Values estimated by a neural network (not first-principles results)

When a-HfO2 with an Os3Hf overlayer, with 4.5 O/nm² at the interface is calculated with ML-r2SCAN (remark: a learned potential made the glass; this method failed a lab check), the effective work function is 4.34 eV.
We ran ML-r2SCAN on Co2Sr3 (R-3) and found that its predicted band gap is 0.00 eV.
We ran ML-r2SCAN+rVV10 on the Mg(10-10)–1L PdSe2 interface and found that its unrelaxed work of separation is 2.61 J/m².
We ran ML-r2SCAN+rVV10 on Na2SnGeI3H3 (R3) and found that its static permittivity is 12.9.
We ran ML-r2SCAN on As2BeSi (I-42d) and found that its static permittivity is 10.5.
We ran ML-r2SCAN+rVV10 on S10Se7Sm2 (P-4) (remark: without LO-TO splitting) and found that its top optical phonon is 427 cm⁻¹.
We ran ML-HSE06 + spin-orbit coupling on the In0.25Al0.3125Ga0.4375As0.6875Sb0.3125–Ga0.8125In0.1875Sb heterointerface, coherently strained to (001)-oriented InP (remark: this method failed a lab check) and found that its hole barrier from the first layer into the second is -0.76 eV.
When Y3ScO (Pm-3m) is calculated with ML-r2SCAN+rVV10, the bulk modulus is 69 GPa.